Within ML-r²SCAN with HSE06 band edges, a manganese vacancy (VMn) in cubic MnTe2 [Pa-3] (remark: further charges may be stable) is found to have a transition level above valence band (+1/0) of 0.05 eV. Within ML-r²SCAN+rVV10 with HSE06 band edges, sulfur substituting for indium (SIn) in cubic ordered In0.75Ga0.25As [P-43m] (remark: further charges may be stable) is found to have a transition level above valence band (+1/0) of 0.49 eV. Bromine substituting for sulfur (BrS) in orthorhombic Mg2CdS3 [Cmc2_1] was studied in ML-DD-RSH-CAM (remark: further charges may be stable), where its transition level above valence band (+1/0) equals 4.34 eV. Oxygen on the zinc site (OZn) in orthorhombic ordered Zn0.5Cd0.5O [Pmn2_1] was studied in ML-DD-RSH-CAM (remark: further charges may be stable), where its transition level above valence band (+1/0) equals 1.47 eV. Within ML-DD-RSH-CAM, the strontium self-interstitial (Sr_i) in tetragonal Sr2SF2 [I4/mmm] (remark: further charges may be stable) is found to have a transition level above valence band (+1/0) of 4.98 eV. Tellurium substituting for bismuth (TeBi) in orthorhombic CaBi2O4 [Pmn2_1] was studied in ML-HSE06 hybrid DFT (remark: further charges may be stable), where its transition level above valence band (+1/0) equals 2.60 eV. Within ML-r²SCAN with HSE06 band edges, Fe on H's site in C8H4O8Pb2 [P-1] (remark: further charges may be stable) is found to have a transition level above valence band (+1/0) of 2.05 eV. Within ML-HSE06 hybrid DFT, lithium substituting for cadmium (LiCd) in wurtz-kesterite Ag2CdSnS4 (remark: further charges may be stable) is found to have a transition level above valence band (+1/0) of 0.04 eV.